| Formula | Method | Remark | n-type barrier height [eV] |
|---|---|---|---|
| ditantalum silicide/SiGe (110) Schottky junction | ML-r²SCAN with HSE06 band edges | this method failed a lab check | 0.6 |